Neural-network predictions for real and hypothetical materials (not first-principles results)

We ran ML-HSE06 with spin–orbit coupling on the junction between In₀.₁₈₇₅Ga₀.₈₁₂₅As₀.₅₆₂₅P₀.₄₃₇₅ and GaAs, strained to In₀.₂₅Ga₀.₇₅As (001) (remark: this method failed a lab check) and found that its valence band offset E_v(In₀.₁₈₇₅Ga₀.₈₁₂₅As₀.₅₆₂₅P₀.₄₃₇₅) − E_v(GaAs) is -0.15 eV.

We ran ML-HSE06 with spin–orbit coupling on the junction between GaSb and CdS₁₋ₓSeₓ (x = 0.875), strained to InP (110) (remark: this method failed a lab check) and found that its valence band offset E_v(GaSb) − E_v(CdS₀.₁₂₅Se₀.₈₇₅) is 1.64 eV.